These notes report only estimates from a machine-learned model of what the named methods would give, not calculations or measurements. Some random noise has been added.

Method: surrogate r2SCAN+rVV10; property: work of separation (relaxed, with the impurity staying on whichever surface gives the lower energy); structure: the Mo(110)/KCl(001) junction incorporating O at a coverage of 3/4 ML (remark: this method failed a lab check: a work of adhesion's change between two substrates); value: 0.4 J/m².
System: the interface between Ga(010) and CoSi(001) containing 8.4e14 atoms/cm² of F (remark: not checked against measurements); functional: surrogate r²SCAN; relaxed work of adhesion: about 1.2 J/m².
Note that the surrogate r²SCAN work of separation (relaxed separated slabs minus the joined interface, per unit area, with the impurity on its preferred side) for Pd(111)/ZnO(10-10) with Cl at 9.0 atoms per nm² between film and substrate (remark: not checked against measurements) is about 0.4 J/m².
For an overlayer of Rh(111) on CaCO3(10-14) with a sheet density of 1.0e15 P atoms per cm² at the buried interface (remark: not checked against measurements), the surrogate r²SCAN relaxed separation work is 0.02 J/m².
Based on surrogate r²SCAN, the relaxed work of separation for Pd(111) deposited over S at 7.9 atoms per nm² on BaO-terminated BaSnO3(001) (remark: not checked against measurements) is estimated at 0.4 J/m².
We consider Hf-terminated HfB2(0001) coated with La(111), with C at a coverage of 1.50 ML at the boundary (remark: this method has passed no lab check, and failed one on pairs that react), for which the surrogate r2SCAN+rVV10 relaxed work of separation is 3.8 J/m².
Density functional theory with surrogate r²SCAN puts the separation energy per unit area (after relaxation, impurity kept on the side that minimizes the energy) for Re(0001)/Mo2N(001) with Ti at 1/3 monolayer coverage between film and substrate (remark: not checked against measurements) at about 2.9 J/m².
The relaxed work of separation (cost per unit area of detaching the film, with the impurity on the more favourable face) that surrogate r2SCAN+rVV10 assigns to Sn(100) on SnO2(101) with S impurities at 1.0e15 cm⁻² between them (remark: this method failed a lab check: a work of adhesion's change between two substrates) is about 0.99 J/m².
The film-substrate work of separation (including relaxation, with the impurity remaining on the surface where it is more stable) obtained with surrogate r²SCAN for the Pd(001)/ZnO(10-10) interface after the addition of a sheet density of 4.8e14 B atoms per cm² (remark: not checked against measurements) is 1.8 J/m².
Method: surrogate r2SCAN+rVV10; property: relaxed interfacial work of separation; structure: the Au(111)/CeO2(110) boundary decorated with C impurities at 2.4e14 cm⁻² (remark: this method failed a lab check: a work of adhesion's change between two substrates); value: 1.1 J/m².
For reference, the surrogate r²SCAN separation energy per unit area (after relaxation, impurity kept on the side that minimizes the energy) for the Al(001)/HfC(110) junction incorporating an amount of N equivalent to 1/3 ML (remark: not checked against measurements) is 2.6 J/m².
According to surrogate r²SCAN, the work of separation after relaxation for the interface between Bi(0001) and MoN-terminated MoN(11-20) containing O impurities at 1.2e15 cm⁻² (remark: not checked against measurements) equals 0.22 J/m².
The predicted relaxed separation work (lower of the values for leaving the impurity on the film or on the substrate) for an interface holding 11.5 atoms/nm² of Cl between Ta(110) and TiB(101) (remark: this method has passed no lab check, and failed one on pairs that react), using surrogate r2SCAN+rVV10, is 1.46 J/m².
According to surrogate r²SCAN, the relaxed separation work for Rh(001) on O-terminated PdCoO2(0001) with C at 2/3 monolayer coverage between them (remark: not checked against measurements) equals 1.37 J/m².
